Estimated by a model fitted to DFT

## monoclinic HfO2, interstitial Cu next to interstitial Mn
ML-HSE06 results
remark: shallow levels aren't counted
depth of the +5/+4 level below the CBM: 4.2 eV

## tungstenite (WS2) in P63/mmc, Te_S-Te_S complex
surrogate HSE06 results
energy lowering upon pairing, Te_S(0) + Te_S(0) → Te_S–Te_S(0): -0.14 eV